Surrogate-model predictions

Calculations on diffusion of interstitial B in ordered crystalline InGaZnO<sub>4</sub> in P2/m (singly positive) with ML-estimated DFT-r2SCAN yield a migration barrier of 1.17 eV.

Calculations on diffusion of interstitial Pd in bulk 2H-WSe<sub>2</sub> in P6<sub>3</sub>/mmc (net charge 0) with ML-estimated DFT-r2SCAN yield a migration barrier of 1.03 eV.

With surrogate DFT-r2SCAN, we obtain for diffusion of Ni-site Sb via Ni vacancies in Ni a migration barrier of 1.33 eV.

Calculations on diffusion of interstitial Ru in ZnO (doubly positive) with surrogate DFT-HSE06 yield a migration barrier of 1.69 eV.

Calculations on diffusion of interstitial Ni in ordered zinc-blende Si<sub>0.5</sub>Ge<sub>0.5</sub> in F-43m (net charge 0) with ML-estimated DFT-r2SCAN yield a migration barrier of 0.48 eV.

Calculations on diffusion of interstitial Ta in bixbyite Sc<sub>2</sub>O<sub>3</sub> in Ia-3 (triply positive) with ML-estimated DFT-HSE06 yield a migration barrier of 2.14 eV.

With ML-predicted DFT-HSE06, we obtain for diffusion of interstitial Y in rhombohedral LiTaO<sub>3</sub> in R3c (triply positive) a migration barrier of 2.58 eV.

Calculations on diffusion of interstitial Ge in orthorhombic Si<sub>2</sub>N<sub>2</sub>O in Cmc2<sub>1</sub> (net charge +4) with surrogate DFT-r2SCAN yield a migration barrier of 1.19 eV.

Calculations on diffusion of Ga-site La via Ga vacancies in β-Ga<sub>2</sub>O<sub>3</sub> in C2/m (triply negative) with estimated DFT-HSE06 yield a migration barrier of 2.4 eV.

Calculations on diffusion of O-site F via O vacancies in rutile TiO<sub>2</sub> in P4<sub>2</sub>/mnm (singly positive) with ML-estimated DFT-HSE06 yield a migration barrier of 2.13 eV.

Calculations on Mo migration by the vacancy mechanism in SiC in F-43m (3C, on Si's site, paired with a vacancy of Si, charge -2) with ML-estimated DFT-r2SCAN yield a migration barrier of 3.93 eV.

With ML-predicted DFT-r2SCAN, we obtain for As migration by the interstitial mechanism in YOF in R-3m (rhombohedral, charge +5) a migration barrier of 2.3 eV.